Neural-network predictions for real and hypothetical materials.

Zr3Ba gate electrode on a-SiO2; ML-r²SCAN (remark: a learned potential made the glass; this method failed a lab check); EWF 2.84 eV
RaPb3O4 (P-62c); ML-r²SCAN; hole effective mass 1.50 m_e
Ca12Ta6Ga3Ir2Ru6 (P1); ML-r²SCAN; formation energy -0.31 eV atom⁻¹
K8Hf3Cu10Te10S5 (Imm2); ML-HSE06 with spin-orbit coupling where it matters, averaged at 300 K, over all directions; average hole effective mass (HSE06) 0.70 m_e
Na4OI2(001) with a hexagonal NbN(10-10) overlayer; ML-r²SCAN+rVV10 with HSE06 band edges (remark: this method failed a lab check); n-type barrier height 3.23 eV
TaZn2(10-10) (P-31m); ML-r²SCAN; surface energy σ 2.10 J/m²
In0.9375Al0.0625As0.875Sb0.125/In0.8125Al0.1875As0.75P0.25 on In0.8125Ga0.1875As(001); ML-HSE06 with spin–orbit coupling (remark: this method failed a lab check); Ev(In0.9375Al0.0625As0.875Sb0.125) - Ev(In0.8125Al0.1875As0.75P0.25) 0.35 eV
Cs2PdBr3F (Amm2); ML-r²SCAN; hole effective mass 6.0 m_e
Fe2Ir5Ge (Pbam); ML-r²SCAN; room-temperature resistivity 62 uOhm cm
Cs2NaScBi2 (Ibam), native cesium interstitial, at the allowed chemical potentials that minimize its formation energy; ML-r²SCAN with HSE06 band edges (remark: further charges may be stable); formation energy (EF = Eg/2) 0.80 eV
Pa3In2Se (Immm), (010) surface; ML-r²SCAN; work function φ 3.63 eV
In0.25Ga0.75As0.75P0.25/Ga0.9375Al0.0625As heterojunction, strained to GaAs (001); ML-HSE06 with spin–orbit coupling (remark: this method failed a lab check); Ec(Al0.0625Ga0.9375As) - Ec(In0.25Ga0.75As0.75P0.25) 0.13 eV
Pd(110)/1L-PtSe2 junction; ML-r²SCAN+rVV10 with HSE06 band edges (remark: this method failed a lab check); n-type barrier height 1.11 eV
KZnF3(100)/GaAs(111)B junction; ML-r²SCAN+rVV10 with HSE06 band edges; Ev(KZnF3) - Ev(GaAs) -3.31 eV
Zr2UNb2C2Se (P-42m); ML-r²SCAN+rVV10; free-carrier plasma frequency 2.75 eV
CsNaAg2Cl4(010) (I222); ML-r²SCAN+rVV10; surface energy σ 0.24 J/m²
two-layer NbCoTe2; ML-r²SCAN+rVV10 (remark: this method failed a lab check); work of adhesion (Wad) 0.372 J/m²
In8Ga3AgTe2Au (P4/mmm); ML-r²SCAN; formation energy -0.08 eV atom⁻¹
Mg4Zr3Se10(100) (Pbca); ML-r²SCAN; ionisation energy 5.97 eV
ZnIn2TeSe3 (C2/m); ML-r²SCAN+rVV10; hole effective mass 0.59 m_e
Sr3Pd gate electrode on a-Al2O3; ML-r²SCAN (remark: a learned potential made the glass); work of adhesion Wad for rigid separation 2.18 J/m²
AmTl6Ag2Sb2O12 (R-3); ML-r²SCAN; effective mass of electrons 3.0 m_e
Zr5Zn3C (P6_3/mcm), single Zn ↔ Zr site swap, charge: 0; ML-r²SCAN; total energy change on exchanging the positions of two nearby atoms 1.80 eV
Al4SbAs3 (P-43m), C on As's site; ML-HSE (remark: further charges may be stable); charge-state transition level (1-/0) referenced to the VBM 0.07 eV